Within ML-DFT-r2SCAN, Hf2Pa4Fe11Si4Ge5 (space group P4/mbm) (remark: probably metallic, and in good metals electrons carry most of the heat) is found to have a κ$_{min}$ of 0.9 W/m-K. Within ML-DFT-r2SCAN, Al$_3$NiCa$_3$Ge$_2$ (space group P$\bar{6}$2m) (remark: probably metallic, and in good metals electrons carry most of the heat) is found to have a κ$_{min}$ of 1.0 W/m-K. Ga$_6$PtY (space group P4/mmm) was studied in ML-DFT-r2SCAN (remark: probably metallic, and in good metals electrons carry most of the heat), where its κ$_{min}$ equals 0.58 W/m-K. Within ML-DFT-r2SCAN, Ir$_2$Mn$_4$CaBa$_4$O$_{16}$ (space group P4/mmm) (remark: probably metallic, and in good metals electrons carry most of the heat) is found to have a κ$_{min}$ of 1.3 W/m-K. Within ML-DFT-r2SCAN, ZrK$_2$O$_3$ (space group Pnma) is found to have a κ$_{min}$ of 0.9 W/m-K. Within ML-DFT-r2SCAN, Cu$_5$As$_3$Rh$_8$Se (space group P4/m) (remark: probably metallic, and in good metals electrons carry most of the heat) is found to have a κ$_{min}$ of 1.0 W/m-K. Within ML-r2SCAN+rVV10, YScCoB (space group R3m) (remark: probably metallic, and in good metals electrons carry most of the heat) is found to have a κ$_{min}$ of 0.81 W/m-K. Se$_2$Ir$_2$Ga$_3$ (space group C2/m) was studied in ML-DFT-r2SCAN (remark: probably metallic, and in good metals electrons carry most of the heat), where its κ$_{min}$ equals 0.66 W/m-K. ordered Sc$_2$Ge$_{0.5}$Sn$_{0.5}$C (space group P$\bar{6}$m2) was studied in ML-DFT-r2SCAN (remark: probably metallic, and in good metals electrons carry most of the heat), where its κ$_{min}$ equals 1.2 W/m-K. Ga$_2$Y$_6$NF$_3$ (space group C2/m) was studied in ML-DFT-r2SCAN (remark: probably metallic, and in good metals electrons carry most of the heat), where its κ$_{min}$ equals 0.9 W/m-K. Within ML-DFT-r2SCAN, Pd$_5$Sc$_4$HfGd (space group P$\bar{3}$m1) (remark: probably metallic, and in good metals electrons carry most of the heat) is found to have a κ$_{min}$ of 0.64 W/m-K. Within ML-DFT-r2SCAN, Ba2Sr4H9BrCl2 (space group P-3m1) is found to have a κ$_{min}$ of 0.71 W/m-K. ScMg$_3$Y$_8$Ge$_4$ (space group C2/c) was studied in ML-DFT-r2SCAN (remark: probably metallic, and in good metals electrons carry most of the heat), where its κ$_{min}$ equals 0.65 W/m-K. RuHfCa$_4$O$_8$ (space group Cmmm) was studied in ML-r2SCAN+U, where its κ$_{min}$ equals 1.3 W/m-K. ScPdPSn (space group F-43m) was studied in ML-DFT-r2SCAN (remark: probably metallic, and in good metals electrons carry most of the heat), where its κ$_{min}$ equals 0.66 W/m-K. CuMg$_3$Sc (space group Pm$\bar{3}$m) was studied in ML-DFT-r2SCAN (remark: probably metallic, and in good metals electrons carry most of the heat), where its κ$_{min}$ equals 0.9 W/m-K.